Surrogate-model predictions

A nearest-neighbor pair of an O_C substitution and Be at a C site in 3C-SiC was studied in surrogate HSE06 (remark: shallow levels aren't counted), where its ε(+1/0) above the valence band maximum equals 0.61 eV.